{"formula": "LaTbCu3Sb2Pd", "sg": "P-1, No. 2", "xc": "ML-r2SCAN+rVV10", "C66 [GPa]": 45.3}
{"formula": "MgIrNiB", "sg": "Amm2", "xc": "ML-DFT (r2SCAN)", "C66 [GPa]": 101.4}
{"formula": "KZr3AuI16", "sg": "Cm, No. 8", "xc": "ML-r2SCAN+rVV10", "C66 [GPa]": 3.5}
{"formula": "Mg2CoTa2O8", "sg": "Fmm2, No. 42", "xc": "ML-r2SCAN+U", "C66 [GPa]": 64.7}
{"formula": "Ca3LaMg4Al4", "sg": "Cmcm, No. 63", "xc": "ML-DFT (r2SCAN)", "C66 [GPa]": 33.8}
{"formula": "TaNb5N6", "sg": "C2/m, No. 12", "xc": "ML-DFT (r2SCAN)", "C66 [GPa]": 172.0}
{"formula": "Sr2Hg2F7", "sg": "C2/m", "xc": "ML-DFT (r2SCAN)", "C66 [GPa]": 17.9}
{"formula": "Mg2B2As2O13", "sg": "Imm2, No. 44", "xc": "ML-r2SCAN+rVV10", "C66 [GPa]": 32.4}
{"formula": "Ti2CuSi3", "sg": "Amm2, No. 38", "xc": "ML-DFT (r2SCAN)", "C66 [GPa]": 137.5}
{"formula": "YAuGa4", "sg": "Cmcm", "xc": "ML-DFT (r2SCAN)", "C66 [GPa]": 28.7}
{"formula": "La8Hf4Mn3Pt9", "sg": "Pm, No. 6", "xc": "ML-DFT (r2SCAN)", "C66 [GPa]": 31.9}
{"formula": "Bi3NbO7", "sg": "Pnma, No. 62", "xc": "ML-DFT (r2SCAN)", "C66 [GPa]": 47.8}
{"formula": "Ag4Al", "sg": "C2/m", "xc": "ML-DFT (r2SCAN)", "C66 [GPa]": 46.3}
{"formula": "Mg3Te2Se", "sg": "Cc, No. 9", "xc": "ML-r2SCAN+rVV10", "C66 [GPa]": 16.3}
{"formula": "Sn2(PrF4)F3", "sg": "Pnma", "xc": "ML-r2SCAN+rVV10", "C66 [GPa]": 20.2}
{"formula": "Ti5Tc4Co2", "sg": "Cmcm, No. 63", "xc": "ML-DFT (r2SCAN)", "C66 [GPa]": 79.7}